Predictions of a model fitted to DFT for real and hypothetical materials (not first-principles results).

[an ML model of a dielectric-dependent hybrid with spin–orbit coupling] CaSnO3–Sr0.5Pb0.5TiO3 heterointerface, (001) orientation, at the in-plane lattice constant of Sr0.5Pb0.5SnO3 (remark: this method failed a lab check): electron barrier from the first layer into the second = -0.33 eV